These calculated values have been blurred a little, so none is exact

| crystal | symmetry | case | theory | remark | result |
|---|---|---|---|---|---|
| Si | Fd-3m | vacancy-mediated C_Si (V_Si partner), q = 0, diamond-cubic, unpaired electrons: 2 | approximate r2SCAN | If the spin changes on the way, to 0 unpaired electrons, the barrier in r2SCAN could be as low as 2.46 eV; If the spin changes on the way, to 0 unpaired electrons, the barrier in HSE06 could be as low as 2.37 eV | rate-limiting migration barrier (in all three dimensions) 2.53 eV |
| HfO2 | Pca21 | La on Hf's site next to Sc on Hf's site | approximate HSE06 | the host may rearrange around La_Hf–Sc_Hf(+2); the host may rearrange around La_Hf–Sc_Hf(+1) | +2/+1 level, VBM-referenced 0.67 eV |
| β-Ga2O3 | - | Al on Ga's site next to a vacancy of O | approximate HSE06 | - | binding energy (positive if they attract) (Fermi level at the conduction band's bottom) -0.34 eV |
| HfZrO4 | Pc | O vacancy adjacent to a single O vacancy, an ordered alloy | approximate HSE06 | - | position of the -2/-4 level above the VBM 5.32 eV |